Task: estimate the ML-DFT (r2SCAN) result for triclinic C14H15N3OS2 (space group P-1) (at 300 kelvin).
Answer: isotopically pure lattice thermal conductivity 1.5 W/mK

Task: estimate the ML-DFT (r2SCAN) result for tetragonal SrLaBiPd3S4 (space group I-42d) (at 300 kelvin).
Answer: isotopically pure lattice thermal conductivity 0.8 W/mK

Task: estimate the ML-DFT (r2SCAN) result for triclinic RaGe2F6 (space group P-1) (at 300 kelvin).
Answer: isotopically pure lattice thermal conductivity 0.9 W/mK

Task: estimate the ML-DFT (r2SCAN) result for Hg2ZnTe3 (space group Cc) (temperature: 300).
Answer: isotopically pure average lattice thermal conductivity at 300 K (r2SCAN, BTE) 0.7 W/mK

Task: estimate the ML-DFT (r2SCAN) result for triclinic Na2BSO4F3 (space group P-1) (at 300 kelvin).
Answer: isotopically pure lattice thermal conductivity 1.1 W/mK

Task: estimate the ML-r²SCAN+rVV10 result for orthorhombic Rb2AgTaS4 (space group Fddd).
Answer: isotopically pure average lattice thermal conductivity at 300 K (r2SCAN, BTE) 0.5 W/mK

Task: estimate the ML-DFT (r2SCAN) result for rhombohedral Sr6CaHf(AlO3)6 (space group R-3) (at 300 kelvin).
Answer: isotopically pure lattice thermal conductivity 1.6 W/mK

Task: estimate the ML-DFT (r2SCAN) result for trigonal Sr3MgNb2O9 (space group P-3m1) (at 300 kelvin).
Answer: isotopically pure lattice thermal conductivity 3 W/mK

Q: What does ML-DFT (r2SCAN) give for triclinic LaIn2Te4Pb4O8 (space group P-1) (temperature: 300)?
A: The isotopically pure average lattice thermal conductivity at 300 K (r2SCAN, BTE) is 1.1 W/mK.

Q: What does ML-r²SCAN+rVV10 give for C18H14BrN (space group P1) (at 300 K)?
A: The isotopically pure lattice thermal conductivity is 1.3 W/mK.

Q: What does ML-DFT (r2SCAN) give for monoclinic Cs2ZnSnS4 (space group P21/c) (temperature: 300)?
A: The isotopically pure average lattice thermal conductivity at 300 K (r2SCAN, BTE) is 0.5 W/mK.

Q: What does ML-DFT (r2SCAN) give for rhombohedral LiSbF6 (space group R-3) (at 300 kelvin)?
A: The isotopically pure lattice thermal conductivity is 2.2 W/mK.

Task: estimate the ML-r²SCAN+U result for monoclinic CrScO3 (space group P21/c) (at 300 kelvin).
Answer: isotopically pure lattice thermal conductivity 5 W/mK

Task: estimate the ML-r²SCAN+rVV10 result for tetragonal MgGa2O4 (space group I-4) (temperature: 300).
Answer: isotopically pure average lattice thermal conductivity at 300 K (r2SCAN, BTE) 19 W/mK

Q: What does ML-DFT (r2SCAN) give for AlGeAs (space group P3m1) (temperature: 300)?
A: The isotopically pure average lattice thermal conductivity at 300 K (r2SCAN, BTE) is 56 W/mK.

Q: What does ML-r²SCAN+U give for Mg8Co3O11 (space group R-3m) (at 300 K)?
A: The isotopically pure lattice thermal conductivity is 18 W/mK.

Task: estimate the ML-DFT (r2SCAN) result for rhombohedral K2BaAl2Sn2O8 (space group R-3c) (at 300 kelvin).
Answer: isotopically pure lattice thermal conductivity 2.5 W/mK

Q: What does ML-r²SCAN+U give for monoclinic Pb2CuGaO4 (space group P21/c) (at 300 kelvin)?
A: The isotopically pure lattice thermal conductivity is 1.2 W/mK.

Task: estimate the ML-DFT (r2SCAN) result for orthorhombic SrYb2O4 (space group Cmcm) (at 300 kelvin).
Answer: isotopically pure lattice thermal conductivity 8 W/mK

Q: What does ML-DFT (r2SCAN) give for AlRhS3 (space group Pnma) (at 300 K)?
A: The isotopically pure lattice thermal conductivity is 25 W/mK.

Task: estimate the ML-DFT (r2SCAN) result for Gd2AlTlPd2O10 (space group P21) (at 300 K).
Answer: isotopically pure lattice thermal conductivity 4 W/mK

Task: estimate the ML-DFT (r2SCAN) result for hexagonal CaIn2P2 (space group P63/mmc).
Answer: isotopically pure average lattice thermal conductivity at 300 K (r2SCAN, BTE) 6 W/mK

Q: What does ML-r²SCAN+rVV10 give for trigonal CsCaInCl6 (space group P312) (at 300 kelvin)?
A: The isotopically pure lattice thermal conductivity is 0.7 W/mK.

Q: What does ML-r²SCAN+rVV10 give for monoclinic MgCd2Te3 (space group Cc) (temperature: 300)?
A: The isotopically pure average lattice thermal conductivity at 300 K (r2SCAN, BTE) is 4 W/mK.